* Li<sub>4</sub>CoCrO<sub>6</sub> in C2: ML-HSE06 ε<sub>∞</sub> 5.16
* Ho₃TmCu₄Mo₂O₁₄ in P1̄: ML-HSE06 ε<sub>∞</sub> 5.22
* Na<sub>6</sub>Mg<sub>4</sub>HgTe<sub>8</sub> in P1: ML-r²SCAN high-frequency dielectric constant ε<sub>∞</sub> (r2SCAN) 5.02
* Gd<sub>3</sub>ONTe<sub>2</sub> in Pnma: ML-HSE06 ε<sub>∞</sub> 7.20
* Mg<sub>2</sub>TaN<sub>3</sub> in Cmc2<sub>1</sub>: ML-r²SCAN high-frequency dielectric constant ε<sub>∞</sub> (r2SCAN) 4.86
* Sr3Ti2O7 in P42mc: ML-HSE06 ε<sub>∞</sub> 4.54
* CaLaSiSb<sub>3</sub>O<sub>11</sub> in P1: ML-r²SCAN ε<sub>∞</sub> 4.17
* Cs<sub>4</sub>Cu<sub>6</sub>O<sub>5</sub> in P6<sub>3</sub>/m: ML-HSE06 ε<sub>∞</sub> 3.43
* bixbyite-type dithulium trisulfide: ML-r²SCAN ε<sub>∞</sub> 5.37
* SrAlO(BO<sub>3</sub>) in Ccc2: ML-r²SCAN high-frequency dielectric constant ε<sub>∞</sub> (r2SCAN) 2.55
* ZrH<sub>4</sub>C<sub>7</sub>O<sub>9</sub> in P-1: ML-r²SCAN ε<sub>∞</sub> 3.12
* CsGaTe2 in I4/mcm: ML-r²SCAN and r²SCAN+rVV10 ε<sub>∞</sub> 6.13
* BaSr<sub>2</sub>O<sub>3</sub> in P2<sub>1</sub>2<sub>1</sub>2: ML-r²SCAN high-frequency dielectric constant ε<sub>∞</sub> (r2SCAN) 3.70
* In<sub>3</sub>ZrF<sub>7</sub> in P1: ML-HSE06 ε<sub>∞</sub> 3.80
* TlH<sub>2</sub>PO<sub>4</sub> (thallous dihydrogen phosphate) in Pbam: ML-r²SCAN high-frequency dielectric constant ε<sub>∞</sub> (r2SCAN) 2.96
* C28H34N4 in P-1: ML-r²SCAN ε<sub>∞</sub> 2.90